Estimates, from a fitted model

Each compound, then its ML-estimated second-order elastic constant C11 [GPa]
RhB$_2$Mo$_5$ = 475
CrCoPt = 297
Cr2Tc = 371
Ta0.14W0.86 (Im-3m) = 492
LiIr$_3$Pd$_3$AuI$_{22}$ = 26.5
Cu$_{0.94}$Pt$_{0.06}$ = 194
KBr0.82Cl0.18 (Fm-3m) = 36.0
ScRh2Sn = 232